# Estimates from a network trained on simulations for possibly hypothetical materials (not first-principles results)

## BaZn8Ir2Rh8 (Pm)
ML-r2SCAN results
predicted energy gap: 0.00 eV

## LiNiCuO4 (Imma)
ML-r²SCAN+U results
predicted energy gap: 0.40 eV